Approximate values from a learned model for real and hypothetical materials (not calculations).

With ML-r2SCAN+rVV10, we obtain for the (1 0 1) AsCuSe surface (space group Pnma) an E_surf of 0.5 J/m².